Surrogate-model predictions

Ta3B2 (110)/In4Te3 (010); surrogate r²SCAN+rVV10 (remark: this method failed a lab check: work of separation); W_sep: 1.43 J m⁻²
Y2C3 (110)/orthorhombic BaTiO3 (010); surrogate r²SCAN+rVV10 (remark: this method failed a lab check: work of separation); W_sep: 2.01 J m⁻²
TmIn3 (110)/rhombohedral Al2O3 (01-12); surrogate r²SCAN+rVV10 (remark: this method failed a lab check: work of separation); W_sep: 1.22 J m⁻²
PaIr3 (110)/MoB2 (10-14); surrogate r²SCAN+rVV10; W_sep: 4.14 J m⁻²
Sb2Te (0001)/Ti2AlC (0001); surrogate r²SCAN+rVV10; W_sep: 2.44 J m⁻²
HfW2 (100)/IrSi (011); surrogate r²SCAN+rVV10; W_sep: 4.79 J m⁻²
tetragonal YSi2 (101)/Cu2ZnSiS4 (110); surrogate r²SCAN+rVV10 (remark: this method failed a lab check: work of separation); W_sep: 1.07 J m⁻²
orthorhombic BaTiO3 (100)/Cu2CdSnS4 (001); surrogate r²SCAN+rVV10; W_sep: 0.87 J m⁻²
Fm-3m HfB12(111) on P-62m TaN(10-10); surrogate r²SCAN+rVV10; W_sep: 5.15 J m⁻²
Al (100)/RbTbSe2 (0001); surrogate r²SCAN+rVV10 (remark: this method failed a lab check: work of separation); W_sep: 0.29 J m⁻²
R-3 Mo3Te4(10-11) on I222 Ag2BaSnS4(001); surrogate r²SCAN+rVV10 (remark: this method failed a lab check: work of separation); W_sep: 0.61 J m⁻²
Cu (001) bonded to BaWO4 (101); surrogate r²SCAN+rVV10 (remark: this method failed a lab check: a work of adhesion's change between two substrates); W_sep: 0.57 J m⁻²
CuAu (110)/Ir2P (111); surrogate r²SCAN+rVV10; W_sep: 2.96 J m⁻²
SrCN2 (01-12)/Ba3As2O8 (01-12); surrogate r²SCAN+rVV10; W_sep: 1.1 J m⁻²
Tl (10-10)/Y3Ge4 (001); surrogate r²SCAN+rVV10; W_sep: 1.2 J m⁻²
Cmcm SrSn(001) on C2/c GdNbO4(110); surrogate r²SCAN+rVV10 (remark: this method failed a lab check: work of separation); W_sep: 1.37 J m⁻²
P63/mmc MnTe(10-10) on P-4m2 CdZnTe2(100) [zincblende (110)]; surrogate r²SCAN+rVV10; W_sep: 0.27 J m⁻²
In (101) bonded to CeO2 (110); surrogate r²SCAN+rVV10 (remark: this method failed a lab check: a work of adhesion's change between two substrates); W_sep: 1.28 J m⁻²
V (100)/LaMg3 (110); surrogate r²SCAN+rVV10; W_sep: 2.55 J m⁻²
I4/mcm Nb5Ge3(211) on I41/a BaMoO4(101); surrogate r²SCAN+rVV10 (remark: this method failed a lab check: work of separation); W_sep: 1.1 J m⁻²
RhSi (100)/ZnF2 (101); surrogate r²SCAN+rVV10 (remark: this method failed a lab check: work of separation); W_sep: 0.65 J m⁻²
V2MoO8 (010)/Rb2SnCl6 (111); surrogate r²SCAN+rVV10; W_sep: 0.27 J m⁻²
TiB2 (10-12)/ScSe (100); surrogate r²SCAN+rVV10; W_sep: 2.05 J m⁻²
Pt2Si (100)/RuGa2 (001); surrogate r²SCAN+rVV10 (remark: this method failed a lab check: work of separation); W_sep: 3.17 J m⁻²
Ga (001)/Y4C5 (110); surrogate r²SCAN+rVV10; W_sep: 1.82 J m⁻²
NaLuS2 (10-14)/Ag2ZnSnS4 (001); surrogate r²SCAN+rVV10; W_sep: 0.77 J m⁻²
Fm-3m Fe3Si(111) on Pmmn Ag3Sn(100); surrogate r²SCAN+rVV10; W_sep: 2.44 J m⁻²
Ce (111) bonded to W-terminated WC (0001); surrogate r²SCAN+rVV10 (remark: this method has passed no lab check, and failed one on pairs that react); W_sep: 3.58 J m⁻²
TiN (001) bonded to HfGeO4 (001); surrogate r²SCAN+rVV10 (remark: this method failed a lab check: a work of adhesion's change between two substrates); W_sep: 1.31 J m⁻²
Bi2Ir2O7 (111)/TaTe2 (20-1); surrogate r²SCAN+rVV10; W_sep: 1.14 J m⁻²
TaB (001)/In (101); surrogate r²SCAN+rVV10; W_sep: 2.56 J m⁻²
Ni (111) bonded to LaB6 (111); surrogate r²SCAN+rVV10 (remark: this method has passed no lab check, and failed one on pairs that react); W_sep: 2.87 J m⁻²